These calculated values have been blurred a little, so none is exact.

For the segregation energy relative to the bulk of a-Ti0.62(Si,Ge)0.38/Si0.5Ge0.5 contact sample 4 with interstitial S in the film (site 1, neighbors: 4 Ti, 2 Ge, 1 Si), approximate r2SCAN (Ansatz, on VASP's structure) yields about -2.4 eV.
Within the approximate HSE06 + spin-orbit coupling approximation, the segregation energy relative to the bulk for Al-doped a-Ti0.62Si0.38/Si contact sample 2 (dopant on Si site 2, layer 1, coordination: 3 Ti + 4 Si) takes the value about -2.0 eV.
The value we adopt for the approximate HSE06 + spin-orbit coupling segregation energy relative to the bulk of the tin dopant replacing silicon at site 1 of atomic plane 4 (coordinated by 4 Si) at the interface between silicon and amorphous Hf0.50Si0.50, sample 4 is about 0.36 eV.
In this work, the segregation energy relative to the bulk for Ga for Si in plane 1 (site 1, with 3 Ti and 3 Si as neighbours) at a contact of amorphous Ti0.50Si0.50 on Si, sample 11 at the approximate r2SCAN (VASP, unrelaxed) level is -1.19 eV.
Approximate r2SCAN (VASP, relaxed) predicts the segregation energy relative to the bulk for B in a void of the film (site 1, with 2 Ti and 1 Ge as neighbours) at a contact of amorphous Ti0.50(Si,Ge)0.50 on Si0.5Ge0.5, sample 2 to be about 0.25 eV.
